Machine-learning estimates, not calculations

{"compound": "monoclinic HfO2", "space_group": "P21/c", "system": "V_Hf vacancy beside the hafnium vacancy", "method": "surrogate HSE06", "remark": "shallow levels aren't counted", "transition level for -4/-8 relative to the VBM [eV]": 2.86}